Estimates for ideal, clean interfaces

Compound  Method  Remark  Result
film of rhombohedral RbLuO2(10-14) on wurtzite CuI(11-20)  ML-estimated r2SCAN+rVV10  -  separation work 0.57 J m⁻²
film of Ag(111) on orthorhombic perovskite-type YAlO3(001)  ML-estimated r2SCAN+rVV10  this method failed a lab check: a work of adhesion's change between two substrates  ideal work of separation (W_sep) 0.85 J m⁻²